{"compound": "a-HfO₂ with a largely disordered RhTi metal gate", "method": "ML-DFT-r2SCAN", "remark": "a learned potential made the glass; this method failed a lab check", "gate electrode EWF [eV]": 3.86}
{"compound": "Ca₄Hf₄CoCu₂Pt₂", "space_group": "R3̄m", "method": "ML-DFT-r2SCAN", "bulk elastic modulus [GPa]": 70}
{"compound": "La₂YRh₂", "space_group": "P4/mbm", "method": "ML-r²SCAN, from the Fermi surface", "mean plasma energy ħω_p [eV]": 2.89}
{"compound": "Zn₂HfO₄", "space_group": "R3̄", "system": "calculated at 300 K", "method": "ML-DFT-r2SCAN", "κL (isotopically pure) [W/mK]": 4.7}